# Predictions of a model fitted to DFT for real and hypothetical materials (not simulated directly)

| crystal | functional | remark | work of separation [J/m²] |
|---|---|---|---|
| P-3m1 HfSe2(0001) on F-43m GaP(110) | ML-r²SCAN+rVV10 | this method failed a lab check | 0.24 |
| Ag3Sn(001) (Pmmn)/BaF2(111) (Fm-3m) | ML-r²SCAN+rVV10 | this method failed a lab check | 0.43 |
| Sn(100) (I41/amd)/BaTiO3(100) (Amm2) | ML-r²SCAN+rVV10 | this method failed a lab check | 0.68 |
| KCl(100) (Fm-3m)/Os(0001) (P63/mmc) | ML-r²SCAN+rVV10 | this method failed a lab check | 0.57 |